Source of all values: a machine-learned model estimating the named method's output, not calculations or measurements. Some random noise has been added.

Checked the ML-HSE06 association energy (energy released on pairing, with all species neutral) for a pair of adjacent defects in Ge (Fd-3m) comprising a single B interstitial and Y on the Ge sublattice and got about 3.3 eV.
Q: What is the ML-r2SCAN relaxed work of adhesion for the Nb(110)-on-CaF2(111) (fluorite structure) interface carrying 12.6 atoms of O per square nanometre (remark: not checked against measurements)? A: 0.2 J/m².
ML-r2SCAN puts the work of separation (relaxed, with the impurity staying on whichever surface gives the lower energy) for an interface holding Al impurities at 4.9e14 cm⁻² between Co(0001) and α-cristobalite-type SiO2(101) (remark: not checked against measurements) at 0.5 J/m².
Result for interstitial Ni at the plane of contact between Pt2Sn3 and Si(110) (remark: an idealized interface), ML-r2SCAN level, segregation energy (final minus initial energy as the dopant leaves the semiconductor interior for the best interface site): about -1.2 eV.
For the 1NN complex of Zr on the C sublattice with an extra Nb atom between lattice sites in C (Fd-3m), ML-HSE06 gives the neutral-pair binding energy (positive when the pair is more stable than its separate neutral parts) as 2.7 eV.
In this work, the bulk-to-interface transfer energy (dopant energy at the best interface site minus that in the semiconductor) for one Fe atom in an interstitial position located at the Si(001)/ErAs boundary (remark: an idealized interface) at the ML-r2SCAN level is about -2.1 eV.
ML-r2SCAN work of separation after relaxation for an interface holding 11.8 atoms of H per square nanometre between Li(110) and TaN-ended ε-Fe2N-type Ta2N(-12-11) (remark: not checked against measurements): 2.0 J/m².
The ML-r2SCAN+rVV10 relaxed separation work (lower of the values for leaving the impurity on the film or on the substrate) for Au(001) on rock salt-type NaCl(110) with Cl at 0.69 monolayer coverage between them (remark: this method failed a lab check: a work of adhesion's change between two substrates) is about 0.4 J/m2.
In the case of a complex of substitutional Si on the O site and interstitial Ag at nearest-neighbour separation in litharge-type SnO, the defect-pair binding energy (all species neutral, positive for attraction) from ML-HSE06 is about 0.77 eV.
Method: ML-HSE06; property: pair binding strength (energy by which the neutral pair lies below its separate neutral constituents); structure: the P_Ge substitutional defect in the first coordination shell of Ta at an interstitial site in SiGe (F-43m); value: 0.5 eV.
ML-r2SCAN energy of segregation (dopant at the optimal interface site minus dopant in the semiconductor) for Ni3Si on SiGe(001) with a single Ru interstitial at the interface (remark: an idealized interface): -1.9 eV.
The ML-r2SCAN value of the dopant segregation energy (positive if the dopant prefers the semiconductor interior to every interface site) for the H interstitial at the boundary between Ge(001) and a film of RhGe (remark: an idealized interface) is about -1.5 eV.
Going by ML-r2SCAN, the film-substrate work of separation (including relaxation, with the impurity remaining on the surface where it is more stable) for the NiAl(110)/CoSi2(110) (fluorite structure) boundary decorated with an amount of Cl equivalent to 1/2 ML (remark: not checked against measurements) should be 0.00 J/m2.
ML-r2SCAN | the Ni3Ge/Si(111) heterointerface hosting Sn on the Si sublattice (remark: an idealized interface) | interface segregation energy (referenced to the dopant inside the semiconductor, negative if the best interface site attracts it) | about 0.1 eV
[ML-r2SCAN+rVV10] The relaxed interfacial work of separation for a film of CoAl(110) on ε-TaN-type TaN(11-20) with 7.7 O atoms per square nanometre at the interface (remark: this method has passed no lab check, and failed one on pairs that react) is 1.2 J/m².
